Estimates from a network trained on simulations for known or invented materials (not simulated directly):

crystal & method & remark & Ec − EF at the interface [eV] \\
\hline
Fm-3m ScSb(100) on P4/nmm LaCuOSe(100) & ML-r²SCAN+rVV10 with HSE06 band edges & this method failed a lab check & 1.49 \\
Fm-3m Pt(111) on R-3m Ba3As2O8(0001), fit 2 & ML-r²SCAN+rVV10 with HSE06 band edges & this method failed a lab check & 4.11 \\
NbGa3 (101)/Si2N2O (100) Schottky contact & ML-r²SCAN+rVV10 with HSE06 band edges & this method failed a lab check & 3.82 \\
Pt (111)/ZnGa2S4 (100) Schottky contact & ML-r²SCAN+rVV10 with HSE06 band edges & this method failed a lab check & 2.07 \\